- orthorhombic ordered Sr0.5Ca0.5H2 (space group Cmc21, No. 36): ML-r2SCAN largest squared thickness coupling factor 6.29 %
- rhombohedral Y3MgHf8 (space group R3m, No. 160): ML-r2SCAN volume 24.6 Å³/atom
- tetragonal CaTaGa2 (space group P4/mmm, No. 123): ML-r2SCAN reflectance (λ = 650 nm) 50.3 %
- Ti4In2CN (space group R-3m): ML-r2SCAN resistivity–mean free path product along the best axis 15.4 ×10⁻¹⁶ Ω m²
- tetragonal BaCuMgInSe4 (space group I-4, No. 82): ML-r²SCAN shifted to the HSE06 gap optical anisotropy Δn (589 nm) 0.174
- magnesium-nitrogen-hydrogen glass (45 at.% Mg, 21 at.% N and 34 at.% H, ρ = 2.630 g/cm³): ML-r²SCAN with HSE06's shift (remark: a learned potential made the glass; this method failed a lab check) refractive index at 633 nm 2.460
- triclinic Cs4Y4Zr2Bi2Te3Se12 (space group P-1, No. 2): ML-r²SCAN+rVV10 shifted to the HSE06 gap photon energy at which the direct absorption coefficient reaches 1 μm⁻¹ 2.09 eV
- tetragonal GeCO3 (space group I-4m2, No. 119): ML-r2SCAN hole DOS mass m_dh 4.2 m0